hexagonal O3IrLa3Au2 (P-62m) | ML-r²SCAN | bulk modulus B: 102 GPa